Estimated by a model fitted to DFT

ML-r2SCAN+rVV10 run on TaAs2(10-1) [C2/m]/FeNi3(100) [Pm-3m] interface finished: work of separation per unit area = 3.1 J m⁻²
ML-r2SCAN+rVV10 run on Ta2B(001) [I4/mcm]/AgIn5Se8(001) [P-42m] interface (remark: this method failed a lab check: work of separation) finished: work of separation per unit area = 2.87 J m⁻²
ML-r2SCAN+rVV10 run on YbIn(110) [Pm-3m]/Sn(110) [I41/amd] interface finished: work of separation per unit area = 1.56 J m⁻²
ML-r2SCAN+rVV10 run on Mg2GeO4(110) [Fd-3m]/AlInAs2(100) [P-4m2] [zincblende (110)] interface finished: work of separation per unit area = 2.27 J m⁻²
ML-r2SCAN+rVV10 run on ZrRu(110) [Pm-3m]/ThIr5(0001) [P6/mmm] interface finished: work of separation per unit area = 5.25 J m⁻²
ML-r2SCAN+rVV10 run on Fe(110) on MoSi2(110) (molybdenum disilicide structure) (remark: this method has passed no lab check, and failed one on pairs that react) finished: interface separation energy = 4.42 J m⁻²
ML-r2SCAN+rVV10 run on Pm(0001) [P63/mmc]/Nb(110) [Im-3m] interface finished: work of separation per unit area = 2.88 J m⁻²
ML-r2SCAN+rVV10 run on TiS2(0001) [P-3m1]/PbS(100) [Fm-3m] interface finished: work of separation per unit area = 0.47 J m⁻²